Task: estimate the ML-r2SCAN meta-GGA result for Y in the Ir matrix (T = 550 K).
Answer: free energy change per solute atom on segregation from the bulk to grain boundaries -1.5 eV

Task: estimate the ML-r2SCAN meta-GGA result for In in the Pt matrix (T = 800 K).
Answer: free energy change per solute atom on segregation from the bulk to grain boundaries -0.2 eV